1. Mo$_{5}$Si$_{3}$/AlAs(110): ML-r2SCAN interface energy 1.76 J m-2
2. Ni/Si(100), with Hf segregated at the interface: ML-r2SCAN interface energy -1.13 J m-2
3. YSn$_{3}$/AlGaAs$_{2}$(110): ML-r2SCAN interface energy 0.22 J m-2
4. PdSn$_{4}$/Si(110): ML-r2SCAN interface energy 0.64 J m-2